According to ML-r2SCAN with HSE06 band edges, the F$_{\mathrm{O}}$ defect in scheelite-type KIO$_4$ (remark: further charges may be stable) has an acceptor level (-/0) above E$_v$ of 2.6 eV.
At the ML-DD-RSH-CAM level, the N$_{\mathrm{S}}$ defect in orthorhombic ordered AgSn$_{0.5}$Si$_{0.5}$S$_2$ in Pmn2$_1$ (remark: further charges may be stable) shows an acceptor level (-/0) above E$_v$ of 0.4 eV.
At the ML-DD-RSH-CAM level, N on S's site in NaBiS2 in C2/m (remark: further charges may be stable) shows an acceptor level (-/0) above E$_v$ of 0.5 eV.
At the ML-HSE level, the C$_{\mathrm{O}}$ defect in trigonal Y$_2$O$_2$S in P-3m1 (remark: further charges may be stable) shows an acceptor level (-/0) above E$_v$ of 2.1 eV.
According to ML-r2SCAN with HSE06 band edges, the N$_{\mathrm{S}}$ defect in monoclinic FeSbS in P2$_1$/c (remark: further charges may be stable) has an acceptor level (-/0) above E$_v$ of 0.9 eV.
According to ML-r2SCAN with HSE06 band edges, the Ni$_{\mathrm{V}}$ defect in triclinic AlVO$_4$ in P-1 (remark: further charges may be stable) has an acceptor level (-/0) above E$_v$ of 2.4 eV.
According to ML-DD-RSH-CAM, the Va$_{\mathrm{Ti}}$ defect in orthorhombic Y$_2$Ti$_3$O$_7$S$_2$ in Cmc2$_1$ (remark: further charges may be stable) has an acceptor level (-/0) above E$_v$ of 1.0 eV.
According to ML-r2SCAN with HSE06 band edges, Cr on Zr's site in Zr2N2Se in P63/mmc (remark: further charges may be stable) has an acceptor level (-/0) above E$_v$ of 0.6 eV.
At the ML-r2SCAN with HSE06 band edges level, Li on Sr's site in SrAg2SiS4 in I222 (remark: further charges may be stable) shows an acceptor level (-/0) above E$_v$ of 0.0 eV.
According to ML-r2SCAN+rVV10 with HSE06 band edges, the Co$_{\mathrm{Nb}}$ defect in cubic Cu$_3$NbTe$_4$ in P-43m (remark: further charges may be stable) has an acceptor level (-/0) above E$_v$ of 0.6 eV.
According to ML-r2SCAN with HSE06 band edges, the Ge$_{\mathrm{Ra}}$ defect in tetragonal Li$_2$RaGeS$_4$ in I-42m (remark: further charges may be stable) has an acceptor level (-/0) above E$_v$ of 2.7 eV.
According to ML-r2SCAN with HSE06 band edges, the Al$_{\mathrm{Sn}}$ defect in orthorhombic ordered Si$_{0.5}$Sn$_{0.5}$O$_2$ in Cmmm (remark: further charges may be stable) has an acceptor level (-/0) above E$_v$ of 1.1 eV.
According to ML-HSE, substitutional bismuth on the aluminum site in AlCdSSb in R3m (remark: further charges may be stable) has an acceptor level (-/0) above E$_v$ of 1.2 eV.
At the ML-HSE level, the W$_{\mathrm{Nb}}$ defect in double perovskite Ba$_2$TmNbO$_6$ (remark: further charges may be stable; 4f levels left out) shows an acceptor level (-/0) above E$_v$ of 4.2 eV.
At the ML-r2SCAN with HSE06 band edges level, interstitial N in Si3O3N2 in Cm (remark: further charges may be stable) shows an acceptor level (-/0) above E$_v$ of 3.1 eV.
According to ML-r2SCAN with HSE06 band edges, the Al$_{\mathrm{Ti}}$ defect in orthorhombic K$_2$TiO$_3$ in Cmcm (remark: further charges may be stable) has an acceptor level (-/0) above E$_v$ of 1.6 eV.
At the ML-r2SCAN+rVV10 with HSE06 band edges level, the Mg$_{\mathrm{In}}$ defect in rhombohedral ordered In$_{0.5}$Al$_{0.5}$Sb in R3m (remark: further charges may be stable) shows an acceptor level (-/0) above E$_v$ of 0.0 eV.
According to ML-HSE, Ga on As's site in Sr4As2O in I4/mmm (remark: further charges may be stable) has an acceptor level (-/0) above E$_v$ of 1.0 eV.
At the ML-HSE level, the Hf$_{\mathrm{Al}}$ defect in orthorhombic Mg$_3$(AlO$_3$)$_2$ in Pnnm (remark: further charges may be stable) shows an acceptor level (-/0) above E$_v$ of 6.3 eV.
According to ML-HSE, the Si$_{\mathrm{B}}$ defect in tetragonal Al$_2$Sn(BO$_3$)$_2$F$_2$ in I4$_1$/amd (remark: further charges may be stable) has an acceptor level (-/0) above E$_v$ of 3.1 eV.
According to ML-r2SCAN+rVV10 with HSE06 band edges, the Mg$_{\mathrm{Ga}}$ defect in orthorhombic InGaAlSb$_3$ in Imm2 (remark: further charges may be stable) has an acceptor level (-/0) above E$_v$ of 0.0 eV.
According to ML-r2SCAN with HSE06 band edges, the C$_{\mathrm{As}}$ defect in monoclinic Sr$_3$Mg$_2$Li$_2$As$_4$ in Pm (remark: further charges may be stable) has an acceptor level (-/0) above E$_v$ of 0.5 eV.
At the ML-HSE level, the F$_{\mathrm{i}}$ defect in trigonal InF$_3$ in P-3c1 (remark: further charges may be stable) shows an acceptor level (-/0) above E$_v$ of 2.4 eV.
At the ML-HSE level, the C$_{\mathrm{P}}$ defect in orthorhombic Sr$_3$P$_4$ in Fdd2 (remark: further charges may be stable) shows an acceptor level (-/0) above E$_v$ of 1.2 eV.
According to ML-r2SCAN with HSE06 band edges, La on Ca's site in Ca4SiN4 in P21/c (remark: further charges may be stable) has an acceptor level (-/0) above E$_v$ of 2.6 eV.
At the ML-HSE level, the S$_{\mathrm{F}}$ defect in monoclinic CuMgF$_5$ in P2$_1$/c (remark: further charges may be stable) shows an acceptor level (-/0) above E$_v$ of 3.6 eV.
At the ML-HSE level, Al on Si's site in Mg2SiO4 in Fd-3m (remark: further charges may be stable) shows an acceptor level (-/0) above E$_v$ of 1.1 eV.
At the ML-HSE level, the Ni$_{\mathrm{Sb}}$ defect in half-Heusler YPtSb (remark: further charges may be stable) shows an acceptor level (-/0) above E$_v$ of 0.1 eV.
According to ML-HSE, the Fe$_{\mathrm{In}}$ defect in tetragonal ordered In$_{0.5}$Al$_{0.5}$As in P-4m2 (remark: further charges may be stable) has an acceptor level (-/0) above E$_v$ of 0.6 eV.
According to ML-HSE, the Va$_{\mathrm{P}}$ defect in monoclinic BaZnP$_2$Se$_6$ in P2$_1$ (remark: further charges may be stable) has an acceptor level (-/0) above E$_v$ of 1.6 eV.
According to ML-HSE, the Va$_{\mathrm{P}}$ defect in orthorhombic MgSnAsP in I2$_1$2$_1$2$_1$ (remark: further charges may be stable) has an acceptor level (-/0) above E$_v$ of 1.0 eV.
According to ML-DD-RSH-CAM, V_Te in TmAgTe2 in No. 156 (remark: further charges may be stable; 4f levels left out) has an acceptor level (-/0) above E$_v$ of 1.4 eV.